Learned estimates of DFT results.

[ML-DFT (r2SCAN)] Li4CeAlTe2O12 (001) surface in P1, no. 1: γ_surf = 1.00 J m-2
[ML-optB86b-vdW] Zr3SiRuW6O28 in P-1: heat of formation = -2.47 eV per atom
[ML-r2SCAN+rVV10 with HSE06 band edges] Pt3Si(10-1)/AlGaAs2(112) [zincblende (110)] (remark: this method failed a lab check): Ec − EF at the interface = 0.93 eV
[ML-hybrid DFT (HSE06)] Ag2BeSnSe4 in I-4, no. 82: heat of formation = -0.48 eV per atom
[ML-DFT (r2SCAN)] Ru impurity in HCP Co at T = 800 K: grain boundary segregation free energy = -0.20 eV
[ML-DFT-PBEsol] Sc4TiGe3 in I4/mcm, no. 140: estimated bandgap = 0.00 eV
[ML-DFT (r2SCAN)] CuTeSe in P3m1, no. 156: G = 19.8 GPa
[ML-r2SCAN+rVV10 with HSE06 band edges] F-43m InSb(100) on R-3m Ba3V2O8(01-15): hole barrier from InSb into Ba3V2O8 = 4.14 eV
[ML-hybrid DFT (HSE06)] Ba3SnO5 in C2, N on O's site (remark: further charges may be stable): (-/0) thermodynamic transition level above the valence band edge = 1.73 eV
[ML-r2SCAN+rVV10] KSmMnTe3 in Cmcm, no. 63 (remark: without LO-TO splitting): highest Γ-point phonon frequency = 200 cm-1
[ML-r2SCAN with HSE06's shift] amorphous Al47Zr33Ga16Ti4 oxide (remark: a learned potential made the glass; this method failed a lab check): estimated Tauc-plot optical bandgap = 4.78 eV
[ML-DFT (r2SCAN)] amorphous Al36Ti35P29 oxide (remark: a learned potential made the glass): zero-frequency dielectric constant = 9.9
[ML-r2SCAN+U and HSE06] RbGaF3 in Pm-3m, no. 221: ε_inf = 2.43
[ML-r2SCAN+rVV10 with HSE06 band edges] Rh(111)–1L-GaS interface (remark: this method failed a lab check): Ec − EF at the interface = 1.00 eV
[ML-r2SCAN+rVV10] Pb2InPuBr8 (001) surface in P2/m, no. 10: ionisation energy = 5.87 eV
[ML-r2SCAN+rVV10 with HSE06 band edges] MoSi2(110)–1L-GaTe interface (remark: this method failed a lab check): Ec − EF at the interface = 0.49 eV
[ML-r2SCAN+U] CoCaV4O12 in Pc, no. 7: hole effective mass = 13.8 m_e
[ML-DFT (r2SCAN)] MgInAl2AsSSe3 in P1: G = 21.5 GPa
[ML-r2SCAN+rVV10] Pt6Si5(001)/Y2C(0001) (remark: this method failed a lab check): work per unit area to separate the interface into two free surfaces = 3.63 J m-2
[ML-hybrid DFT (HSE06)] Li2Ca2MgSn2Te6 in R-3m, no. 166: estimated bandgap = 1.40 eV
[ML-r2SCAN+rVV10 with HSE06 band edges] La2MgCdTe5 in Cmc21, Pm on La's site, in the growth that favours it most (remark: further charges may be stable): midgap formation energy = 0.13 eV
[ML-DFT (r2SCAN)] ScTa2 (10-10) surface in P63/mmc, no. 194: meta-GGA (r2SCAN) adsorption energy for *F = -3.12 eV
[ML-DFT (r2SCAN)] Mg4Ag3Ga2 in C2/m: intraband plasma frequency = 6.36 eV
[ML-r2SCAN+rVV10 with HSE06 band edges] WSi2(110)–1L-HfS2 interface (remark: this method failed a lab check): Ec − EF at the interface = 0.30 eV